# A fitted model's guesses for possibly hypothetical materials

ML-r2SCAN+rVV10 predicts that Zn<sub>4</sub>SeS<sub>3</sub> (No. 25) (temperature: 300) has an average lattice thermal conductivity κ<sub>L</sub> at 300 K without isotope scattering (Boltzmann transport equation, r2SCAN) of 22 W/(m K). ML-DFT (r2SCAN) gives a (111) slab of MoTa<sub>2</sub> (No. 227) a surface energy per unit area of 3.1 J/m^2.